Task: estimate the ML-r2SCAN with HSE06 band edges result for Ti3Au on top of AlN (000-1) (remark: this method failed a lab check).
Answer: electron barrier 1.30 eV

Q: What does ML-r²SCAN give for the (010) surface of FeGaGeO5 (Pnma)?
A: The surface energy is 0.67 J/m².

Q: What does ML-r²SCAN give for YCu2ScO4 (P-3m1) (remark: without LO-TO splitting)?
A: The highest zone-center phonon frequency is 730 cm⁻¹.

Task: estimate the ML-r²SCAN result for tetragonal Sb5Bi4Te (I4/m, no. 87).
Answer: resistivity at 300 K 31.8 μΩ cm

Q: What does ML-HSE give for amorphous As0.29Te0.27Se0.44 (remark: a learned potential made the glass)?
A: The predicted gap without tail states is 1.75 eV.

Q: What does ML-r2SCAN+U give for triclinic Na4Al3OF11 (P1, no. 1)?
A: The bulk modulus is 74 GPa.

Task: estimate the ML-r2SCAN with HSE06 band edges result for MoB on top of InGaAs2 (110) (remark: this method failed a lab check).
Answer: electron barrier -0.24 eV

Q: What does ML-r2SCAN+rVV10 give for the tetragonal Li3IrIn4(103) surface (I4/mmm, no. 139)?
A: The work function is 3.58 eV.

Q: What does ML-r²SCAN give for AuGa on top of α-Ga2O3 (0001)?
A: The interface energy is 1.02 J/m².

Task: estimate the ML-r²SCAN result for ErGaIn2O6 (C2/c) (remark: without LO-TO splitting).
Answer: highest zone-center phonon frequency 688 cm⁻¹

Task: estimate the ML-r2SCAN+rVV10 result for CsCeAsS4 (P21).
Answer: formation energy -1.37 eV per atom

Q: What does ML-r2SCAN+rVV10 give for monoclinic Sr6AuN (C2/m, no. 12)?
A: The bulk modulus is 19.0 GPa.

Q: What does an ML model of a dielectric-dependent hybrid+SOC give for the junction between BaHf0.75Ti0.25O3 and CaHf0.25Ti0.75O3 on a (001) PrScO3 substrate (remark: this method failed a lab check)?
A: The electron barrier from the first layer into the second is -0.46 eV.

Q: What does ML-r2SCAN+rVV10 give for amorphous Si–C (74 at.% Si and 26 at.% C, density 2.184 g/cm³) (remark: a learned potential made the glass)?
A: The Young's modulus is 119 GPa.

Q: What does ML-r2SCAN+rVV10 give for SnS2 (0001)/KYS2 (0001) (remark: this method failed a lab check)?
A: The work of separation is 0.32 J/m².

Q: What does ML-r²SCAN give for triclinic Cr3CoTe8 (P-1, no. 2)?
A: The shear modulus is 13.7 GPa.

Task: estimate the ML-r2SCAN+rVV10 with HSE06 band edges result for Fm-3m SnTe(110) on Cmce BaSiN2(010).
Answer: valence offset (film less substrate) 0.17 eV

Q: What does ML-r²SCAN give for orthorhombic H5C8NO3 (P2_12_12_1, no. 19)?
A: The static dielectric constant is 4.21.

Task: estimate the ML-r2SCAN+rVV10 result for monoclinic SrSb2F12 (C2, no. 5).
Answer: formation energy -2.90 eV per atom

Task: estimate the ML-r2SCANh result for cubic H3Br2NO9 (P2_13, no. 198).
Answer: electronic permittivity 2.73

Q: What does ML-r²SCAN give for Sc3Os deposited on a-SiO2 (remark: a learned potential made the glass)?
A: The unrelaxed work of separation is 2.99 J/m².

Task: estimate the ML-r2SCAN+rVV10 result for Ga2SbAs (R3m).
Answer: predicted band gap 0.00 eV

Task: estimate the ML-RPBE result for the monoclinic Mn2YSbO6(001) surface (P2_1, no. 4).
Answer: adsorption energy of H by RPBE -0.26 eV

Task: estimate the ML-r2SCAN+rVV10 with HSE06 band edges result for B on Te's site in Cu2CdSnTe4 (I-42m) (in the growth that favours it most) (remark: further charges may be stable).
Answer: formation energy with Fermi level in mid gap 3.21 eV

Q: What does ML-r2SCAN+rVV10 give for P213 CoSi(100) on Pm-3m BaSnO3(110) (remark: this method failed a lab check)?
A: The work of separation is 1.78 J/m².

Task: estimate the ML-r2SCAN with HSE06 band edges result for a boron vacancy (V_B) in cubic SbB3N4 (P-43m, no. 215) (Δμ at the growth limit of lowest defect ΔH_f) (remark: further charges may be stable).
Answer: formation energy with Fermi level in mid gap 2.81 eV

Q: What does ML-r2SCAN+rVV10 give for bilayer TaCo2Te2 (remark: this method failed a lab check)?
A: The work of separation is 0.378 J/m².

Q: What does ML-PBE0 give for triclinic TlY15O32 (P1, no. 1)?
A: The formation energy is -2.93 eV per atom.

Q: What does ML-r²SCAN give for tetragonal Cs4RbF5 (I4/m, no. 87)?
A: The mean electron effective mass is 0.45 electron masses.

Task: estimate the ML model of a dielectric-dependent hybrid+SOC result for the junction between Ba0.5Sr0.5HfO3 and Ba0.5Sr0.5ZrO3 on a (001) LaYO3 substrate (remark: this method failed a lab check).
Answer: electron barrier from the first layer into the second -0.44 eV

Q: What does ML-r2SCAN+rVV10 give for the orthorhombic LaClF2(010) surface (Cmcm, no. 63)?
A: The ionization potential is 8.27 eV.

Task: estimate the ML-GW (G0W0 from r2SCAN) result for tetragonal CuAlSiTe4 (I-4, no. 82).
Answer: predicted band gap 1.65 eV